Within ML-DFT-r2SCAN, Fe5Si in No. 194 is found to have an ω_p of 4.83 eV.